Approximate values from a learned model for possibly hypothetical materials (not calculations).

ML-r²SCAN+U run on CaSbLi2O6 (#31) finished: shear modulus G = 38.6 GPa
ML-r²SCAN+U run on Ba10MgCr9O40 (#119) finished: shear modulus G = 18.8 GPa
ML-r2SCAN meta-GGA run on ScCu2Ga4 (I4mm) finished: shear modulus G = 51 GPa
ML-r2SCAN meta-GGA run on Ca16Pr7YRh8 (#166) finished: shear modulus G = 13.2 GPa